Approximate values from a learned model for materials that may not exist (not simulated directly)

LaTiTaO6 [P312] by ML-DFT-HSE06 → ΔEf -3.3 eV/atom
Bi4Te3S3 [Cm] by ML-DFT-r2SCAN → ΔEf -0.3 eV/atom
Cu4MgP10 [R3m] by ML-DFT-r2SCAN → ΔEf -0.2 eV/atom
Ta2NbGe2 [P4/mbm] by ML-DFT-r2SCAN → ΔEf -0.4 eV/atom
Zr4SiB2N2 [P-6m2] by ML-DFT-r2SCAN → ΔEf -1.3 eV/atom
La2Pt3Nb [R-3m] by ML-DFT-r2SCAN → ΔEf -1.0 eV/atom
Y2CoIrZn [Imm2] by ML-DFT-r2SCAN → ΔEf -0.5 eV/atom
Ti2V4Ga3N3 [Cmm2] by ML-DFT-r2SCAN → ΔEf -1.0 eV/atom